Neural-network predictions for known or invented materials (not simulated directly).

With ML-r2SCAN, we obtain for PdCo5 (P6/mmm) a reflectance (650 nm) of 66.1 %.
With ML-r2SCAN, we obtain for LaYAl2Ga2F4 (P4/nmm) a reflectance (650 nm) of 47.9 %.
Calculations on GeIrS$_3$ (P2$_1$/m, monoclinic) with ML-r2SCAN+rVV10 yield a reflectance (650 nm) of 39.6 %.
With ML-r2SCAN, we obtain for AgGaNb$_4$Zr$_2$GeC$_2$ (P-6m2, hexagonal) a reflectance (650 nm) of 53.0 %.
Calculations on Mg$_2$AlV$_2$Ga$_3$ intermetallic (F-43m, cubic) with ML-r2SCAN yield a reflectance (650 nm) of 53.5 %.
With ML-r2SCAN, we obtain for YZr$_2$Ir$_2$In$_3$ intermetallic (Amm2, orthorhombic) a reflectance (650 nm) of 57.8 %.
Calculations on Ni$_5$Cd$_4$ intermetallic (I4/mmm, tetragonal) with ML-r2SCAN yield a reflectance (650 nm) of 59.7 %.
Calculations on the yttrium niobium carbide YNbC (Pmmn, orthorhombic) with ML-r2SCAN yield a reflectance (650 nm) of 50.3 %.